Surrogate-model predictions

1. P-6m2 ZrTe(10-10) on Immm CsS(101): ML-r2SCAN+rVV10 (remark: this method failed a lab check: work of separation) work of separation (WoS) 0.27 J m-2
2. P4/mcc TaTe4(100) on I4/mmm Na2HgO2(110): ML-r2SCAN+rVV10 (remark: this method failed a lab check: work of separation) work of separation (WoS) 0.33 J m-2
3. P4/mcc NbTe4 (110)/Fd-3m Si (110) stack: ML-r2SCAN+rVV10 (remark: this method failed a lab check: work of separation) work of separation (WoS) 1.22 J m-2
4. P2_1/m HfTe3 (001)/I-4 ZnIn2Se4 (100) stack: ML-r2SCAN+rVV10 (remark: this method failed a lab check: work of separation) work of separation (WoS) 0.22 J m-2
5. C2/m NbTe2(20-1) on Pmc21 ScAlN2(100) [wurtzite (11-20)]: ML-r2SCAN+rVV10 (remark: this method failed a lab check: work of separation) work of separation (WoS) 0.75 J m-2
6. Pm-3m YMg(111) on Cmcm KCuO2(110): ML-r2SCAN+rVV10 (remark: this method failed a lab check: work of separation) work of separation (WoS) 3.92 J m-2
7. Im-3m Nb(110) on Fm-3m CeO2(110): ML-r2SCAN+rVV10 (remark: this method failed a lab check: work of separation) work of separation (WoS) 2.72 J m-2
8. Pm-3n Nb3Sn(110) on F-43m GaN(110): ML-r2SCAN+rVV10 (remark: this method failed a lab check: work of separation) work of separation (WoS) 3.62 J m-2